# Surrogate-model predictions for real and hypothetical materials

When triclinic B2Cu2KS6Tl (space group P1) is calculated with ML-HSE06 hybrid DFT, the high-frequency dielectric constant is 4.98.
We ran ML-r²SCAN with HSE06's shift on amorphous Ge29Sb23Te48 (remark: a learned potential made the glass; this method failed a lab check) and found that its predicted Tauc-plot optical bandgap is 0.43 eV.
When 1L-ZrS3 supported on TaS2 is calculated with ML-r²SCAN+rVV10, the unrelaxed work of separation W_sep is 0.28 J/m^2.
When an YCo5/InP (100) stack is calculated with ML-r²SCAN with HSE06 band edges (remark: this method failed a lab check), the E_c − E_F at the interface is 0.16 eV.
We ran ML-r²SCAN+rVV10 on LaRh4Sr12 (space group Im-3) and found that its predicted E_g is 0.00 eV.
We ran ML-r²SCAN with hybrid band edges on amorphous Dy0.8Mg0.2O1.4 on InAlAs2 (remark: a learned potential made the glass; this method failed a lab check; 4f levels left out) and found that its electron tunneling barrier is 1.57 eV.
When aluminum dissolved at low concentration in cubic silver (space group Fm-3m) is calculated with ML-r2SCAN meta-GGA, the solution energy relative to the elemental solute is -0.16 eV.
When monoclinic BaCu2O10PdSr2Y2 (space group Cm) is calculated with ML-HSE06, on the structure from r²SCAN+U, the high-frequency dielectric constant is 4.61.
We ran ML-r²SCAN+rVV10 on rock-salt LiF (100)/rhombohedral PrAlO3 (01-12) (remark: this method failed a lab check) and found that its work of interfacial separation is 0.91 J/m^2.
We ran ML-r2SCAN meta-GGA on the trigonal Nb2O3Ti (0001) surface (space group P-3m1) and found that its E_surf is 1.24 J/m^2.
When amorphous Sb32Al7Se61 is calculated with ML-r²SCAN with HSE06's shift (remark: a learned potential made the glass; this method failed a lab check), the predicted Tauc-plot optical bandgap is 1.50 eV.
When tetragonal Cu3LaSb5SnTi3 (space group P4/mmm) is calculated with ML-r²SCAN+rVV10, the E_f is -0.46 eV atom⁻¹.
When amorphous Mg45Al30Si13Ta12 oxide is calculated with ML-HSE06 hybrid DFT (remark: a learned potential made the glass), the predicted bandgap with tail states is 5.19 eV.
When tetragonal lithium indium oxide (space group I-42d) is calculated with ML-r2SCAN meta-GGA, the high-frequency dielectric constant is 3.68.
When Be7O6Se (space group R3) is calculated with ML-HSE06 hybrid DFT, the predicted E_g is 5.98 eV.
We ran ML-r²SCAN+rVV10 on orthorhombic beryllium selenide BeSe2 (space group Pnnm) and found that its predicted E_g is 0.90 eV.
We ran ML-r²SCAN+rVV10 on orthorhombic FeIn2Mn3Rb2Te8 (space group Pbca) (at 300 K) and found that its lattice thermal conductivity without isotope scattering is 0.44 W m-1 K-1.
When orthorhombic zinc beryllium telluride ZnBeTe2 (space group Pmc21) is calculated with ML-r²SCAN+rVV10 (remark: without LO-TO splitting), the maximum zone-center phonon frequency (no LO-TO splitting) is 474 cm-1.
When BaLaCuSe3 (space group Pnma) is calculated with ML-HSE06 hybrid DFT, the high-frequency dielectric constant is 6.30.
We ran ML-r²SCAN on a learned potential's paths on O migration by the vacancy mechanism in Ga2TiO2 (space group P2/c) (path: the easiest) and found that its diffusion barrier is 1.21 eV.
When trigonal calcium magnesium tin fluoride CaMgSnF6 (space group P312) is calculated with ML-HSE06 hybrid DFT, the high-frequency dielectric constant is 2.40.
When a Pt3Ga/ZnSe (110) stack is calculated with ML-r2SCAN meta-GGA, the interface energy is 1.03 J/m^2.
When C21H48N3NaZn (space group P1) is calculated with ML-HSE06 hybrid DFT, the predicted E_g is 4.81 eV.
We ran an ML model of a dielectric-dependent hybrid with spin–orbit coupling on AgNbO3/BaxSr1−xGeO3 (x = 0.5), pseudomorphic on BaTiO3(001) (remark: this method failed a lab check) and found that its conduction band offset ΔE_c (positive if lower in AgNbO3) is -1.22 eV.